Estimates, from a fitted model

compound | ML-estimated formation enthalpy [eV/atom]
Mn3S4 is -0.85
Gd3Al2 is -0.43
Cs2KLuI6 is -1.73
Eu2Si2O7 is -3.37
Ta2In is -0.04
GePt3 is -0.40
DyOF is -4.22
DyBi3InP3O15 is -2.28